Output of a DFT surrogate for materials that may not exist.

- rhombohedral TeCuAl4As2 (space group R-3m): ML-r2SCAN bulk modulus B0 64 GPa
- trigonal NiTe2(0001) deposited on fcc Cu(100): ML-r²SCAN+rVV10 (remark: this method failed a lab check) W_sep 1.67 J m⁻²
- C2/m Al2O3(100) on P-3m1 Ba3MgNb2O9(11-20): ML-r²SCAN+rVV10 with HSE06 band edges hole barrier from Al2O3 into Ba3MgNb2O9 0.35 eV
- Lu–B–O–N glass (24.2 at.% Lu, 18.3 at.% B, 44.8 at.% O and 12.6 at.% N): ML-r2SCAN (remark: a learned potential made the glass) static relative permittivity 12.2
- triclinic Zn2GaF8 (space group P-1): ML-r²SCAN+rVV10 intraband plasma frequency 1.03 eV
- tetragonal AgCdGaS3 (space group I-42d), (103) facet: ML-r²SCAN+rVV10 E_surf 0.66 J m⁻²
- cubic TiFeIrAl (space group F-43m), Zr interstitial: ML-DD-RSH-CAM (remark: further charges may be stable) charge-state transition level (+1/0) referenced to the VBM 1.02 eV
- hexagonal caesium magnesium chloride (CsMgCl3) (space group P63/mmc): ML-HSE06 high-frequency dielectric constant 2.70